Approximate values: calculated results with some random noise added.

The approximate DFT-HSE06 prediction for the migration barrier (within the (0 0 1) plane) of Fe hopping between interstitial positions in wurtzite gallium(III) nitride (singly positive, unpaired electrons: 3) is about 1.34 eV.
Using approximate DFT-r2SCAN, we find that the segregation energy (from the interior of In0.5Ga0.5As) for carbon substituted for arsenic or phosphorus at the interface between In0.5Ga0.5As and the InP(001) substrate (1.43×10¹⁴/cm²) is about 0.08 eV.
As for Be on In's site next to O on P's site in zinc-blende InP (F-43m), the transition level above valence band (+2/0) with approximate DFT-HSE06 comes out at 0.15 eV.
The binding energy (positive if they attract) (between neutral defects) for O on the S site paired with a W vacancy in 2H-tungsten disulphide (P63/mmc, No. 194), according to approximate DFT-HSE06, is about 0.44 eV.
The electron barrier from the lower sheet into the upper obtained with approximate r2SCAN+rVV10 with HSE06 band edges for WSeS on In2Se3-oct is about 0.93 eV.
What does approximate DFT-r2SCAN give for the segregation energy (from the interior of Ge) of Ge on (001)-oriented Si0.25Ge0.75 with Ga occupying Ge or Si lattice sites at the interface (0.79×10¹⁴/cm²) (remark: the alloy is an ordered stand-in)? 0.06 eV.
Next is β-Al1.5In0.5O3/β-Al1.5In0.25Ga0.25O3 on β-Al1.5In0.25Ga0.25O3(001), where approximate dielectric-dependent hybrid + spin-orbit coupling puts the electron barrier from the first layer into the second at about 0.11 eV.
The approximate r2SCAN with HSE06 band edges result for the hole barrier of AuCu3 on AlN(0001) (remark: this method failed its lab check) is 3.03 eV.
Estimated partition energy (inside In0.5Ga0.5As less inside InP) for aluminum substituted for gallium or indium at the interface between In0.5Ga0.5As and the InP(001) substrate (1.43×10¹⁴/cm²) (approximate DFT-r2SCAN): 0.11 eV.
Our approximate DFT-HSE06 estimate of the top of the highest hop in which the guest moves for N migration by the vacancy mechanism in Ge (Fd-3m, diamond-cubic, on Ge's site, paired with a vacancy of Ge, charge -2, unpaired electrons: 1) (remark: The search reached its limit of time before it had tried every likely hop, so a lower path is likelier than usual; r2SCAN's barrier changed by +0.30 eV from the smaller supercell to the larger, so it may not be converged in the cell's size; At the lowest form or the saddle a carrier is only weakly bound, and spreads over much of the supercell) is 2.7 eV.
